Machine-learning estimates, not calculations

With surrogate HSE06, we obtain for a complex of Si substituting for O and Be substituting for Hf in monoclinic HfO2 [P21/c] (remark: shallow levels aren't counted) a (3-/4-) transition level below the conduction band of 1.4 eV.
Calculations on migration of the Fe_Y–V_Y pair in rhombohedral YOF (charge state -3) with surrogate r²SCAN yield a migration barrier of 2.75 eV.
With ML-HSE06, we obtain for a complex of a Zn-site vacancy and Cd substituting for Zn in ZnO an E_bind for Cd_Zn⁰ + V_Zn⁺ -> (Cd_Zn–V_Zn)⁺ (> 0 is attractive) of 0.52 eV.
With estimated HSE06, we obtain for a complex of P substituting for O and Li substituting for Al in α-Al2O3 [R-3c] an E_bind for neutral pair from neutral constituents (> 0 is attractive) of 4.67 eV.
Calculations on Ge on W's site next to Na on W's site in 2H-WSe2 [P63/mmc] with surrogate HSE06 yield an E_bind for p-type limit, EF = Ev (> 0 is attractive) of 0.75 eV.
Calculations on B on Si's site next to F on C's site in 4H-SiC [P63mc] with estimated HSE06 (remark: shallow levels aren't counted) yield a (2+/+) double donor level above the valence band of 1.81 eV.
With ML-estimated HSE06, we obtain for a complex of Cu at an interstitial site and Zr substituting for Mg in MgO an E_bind for neutral pair from neutral constituents (> 0 is attractive) of 1.25 eV.
Calculations on a complex of N at an interstitial site and Ga substituting for Mo in molybdenite (MoS2) [P63/mmc] with ML-predicted HSE06 (remark: shallow levels aren't counted) yield a (0/-) acceptor level above the valence band of 0.23 eV.
With estimated HSE06, we obtain for a complex of a Ga-site vacancy and As substituting for Ga in β-Ga2O3 an E_bind for neutral pair from neutral constituents (> 0 is attractive) of 4.48 eV.
With ML-estimated HSE06, we obtain for a complex of Na at an interstitial site and antisite Si on the N sublattice in β-Si3N4 [P63/m] an E_bind for neutral pair from neutral constituents (> 0 is attractive) of 3.45 eV.
With estimated HSE06, we obtain for a complex of Y substituting for Hf and F substituting for O in hafnon (HfSiO4) an E_bind for p-type limit, EF = Ev (> 0 is attractive) of 0.38 eV.
Calculations on a complex of Y substituting for Sn and Sb substituting for Sn in rutile SnO2 with ML-predicted HSE06 (remark: shallow levels aren't counted) yield a (+/0) donor level below the conduction band of 2.43 eV.
Calculations on a complex of Mn at an interstitial site and Ca substituting for Zr in baddeleyite (ZrO2) with surrogate HSE06 yield an E_bind for Ca_Zr²⁻ + Mn_i⁺ -> (Ca_Zr–Mn_i)⁻ (> 0 is attractive) of 0.82 eV.
With estimated r²SCAN, we obtain for diffusion of interstitial Ba in GaAs (charge state +2) a migration barrier of 1.37 eV.
With ML-estimated HSE06, we obtain for a complex of Te substituting for O and Hf substituting for La in A-type La2O3 an E_bind for Hf_La⁻ + Te_O²⁻ -> (Hf_La–Te_O)³⁻ (> 0 is attractive) of 1.04 eV.
With surrogate HSE06, we obtain for a complex of Be at an interstitial site and Mg substituting for Si in α-quartz SiO2 an E_bind for Mg_Si²⁻ + Be_i²⁺ -> (Mg_Si–Be_i)⁰ (> 0 is attractive) of 4.12 eV.
Calculations on a complex of P substituting for Ga and In substituting for Ga in GaN with ML-predicted HSE06 yield an E_bind for In_Ga⁰ + P_Ga⁰ -> (In_Ga–P_Ga)⁰ (> 0 is attractive) of 0.26 eV.
With ML-predicted HSE06, we obtain for a complex of N at an interstitial site and La substituting for Sn in α-SnO an E_bind for La_Sn⁺ + N_i⁺ -> (La_Sn–N_i)²⁺ (> 0 is attractive) of 0.17 eV.
Calculations on a complex of a vacancy and a Zr substitutional in Ge with ML-HSE06 (remark: shallow levels aren't counted) yield a (0/-) acceptor level above the valence band of 0.08 eV.
Calculations on a complex of Cl substituting for S and C substituting for S in zinc blende ZnS with ML-estimated HSE06 yield an E_bind for n-type limit, EF = Ec (> 0 is attractive) of 1.01 eV.
With surrogate HSE06, we obtain for a complex of an O-site vacancy and Br substituting for O in antiferrodistortive SrTiO3 an E_bind for Br_O⁺ + V_O²⁺ -> (Br_O–V_O)³⁺ (> 0 is attractive) of 0.16 eV.
With surrogate HSE06, we obtain for Be on Hf's site next to a vacancy of Zr in HfZrO4 [Pc] (an ordered alloy) (remark: shallow levels aren't counted) a (3-/4-) transition level below the conduction band of 3.51 eV.
With surrogate HSE06, we obtain for a complex of P substituting for Be and B substituting for Be in wurtzite BeO (remark: shallow levels aren't counted) a (2-/4-) transition level below the conduction band of 0.85 eV.
Calculations on diffusion of interstitial Pd in ZnSe (charge state +2) with surrogate r²SCAN yield a migration barrier of 0.74 eV.
Calculations on Si migration by the interstitial mechanism in InGaAs2 [P-4m2] (ordered zinc-blende, charge 0) with ML-estimated r²SCAN yield a migration barrier of 0.66 eV.
With ML-predicted HSE06, we obtain for a complex of Ni at an interstitial site and Na at an interstitial site in InP an E_bind for p-type limit, EF = Ev (> 0 is attractive) of -0.51 eV.
With estimated HSE06, we obtain for a complex of Li at an interstitial site and Li substituting for Al in AlN an E_bind for Li_Al⁰ + Li_i⁺ -> (Li_Al–Li_i)⁺ (> 0 is attractive) of 0.85 eV.
Calculations on a complex of Hf substituting for Ga and antisite Ga on the P sublattice in GaP with ML-estimated HSE06 yield an E_bind for n-type limit, EF = Ec (> 0 is attractive) of 1.02 eV.
With ML-estimated HSE06, we obtain for Se on C's site next to Sn on C's site in C [Fd-3m] (remark: shallow levels aren't counted) a (+/0) donor level above the valence band of 3.05 eV.
With ML-HSE06, we obtain for Be on Ge's site next to interstitial N in rutile GeO2 [P42/mnm] (remark: shallow levels aren't counted) a (0/-) acceptor level below the conduction band of 1.66 eV.
Calculations on Al on Ga's site next to C on Ga's site in zinc-blende GaSb [F-43m] with surrogate HSE06 (remark: shallow levels aren't counted) yield a (+/-) transition level below the conduction band of 0.14 eV.
Calculations on a complex of Cr at an interstitial site and C substituting for Si in zinc blende Si0.5Ge0.5 (ordered mixed crystal) with estimated HSE06 yield an E_bind for C_Si⁰ + Cr_i⁺ -> (C_Si–Cr_i)⁺ (> 0 is attractive) of 0.26 eV.